Surrogate-model predictions for materials that may not exist (not simulated directly):

Q: What does ML-r2SCAN meta-GGA give for Ca3Cd9O8F8 (space group P21/c) (at 300 K)?
A: The isotopically pure lattice thermal conductivity is 2.59 W/(m K).

Task: estimate the ML-r2SCAN+rVV10 result for P63/mmc BN(0001) on R-3 Ba2BiSbO6(10-11) (remark: this method failed a lab check).
Answer: work of separation 0.27 J/m²

Q: What does ML-r2SCAN+rVV10 give for amorphous Zn52As48 oxide (remark: a learned potential made the glass)?
A: The Young's modulus is 69 GPa.

Q: What does ML-r2SCAN+rVV10 give for the (0001) surface of Mo3Se4S2 (space group P3m1)?
A: The surface energy is 0.17 J/m².

Task: estimate the ML-r2SCAN meta-GGA result for amorphous Ti–La–Ta–O (15.2 at.% Ti, 13.1 at.% La, 6.2 at.% Ta and 65.5 at.% O) (remark: a learned potential made the glass).
Answer: static dielectric constant 24.5

Q: What does ML-r2SCAN meta-GGA give for amorphous Si–La–O (21.1 at.% Si, 14.7 at.% La and 64.2 at.% O) (remark: a learned potential made the glass)?
A: The formation energy is -3.28 eV/atom.

Q: What does ML-r2SCAN+rVV10 with HSE06 band edges give for Cd_i in rhombohedral Cd3Ni2Hg3S8 (space group #167) (growth conditions most conducive to defect formation) (remark: further charges may be stable)?
A: The formation energy with Fermi level in mid gap is 1.32 eV.

Task: estimate the ML-r2SCAN meta-GGA result for orthorhombic Ta2Nb4IrAl (120) (space group #47).
Answer: work function 4.05 eV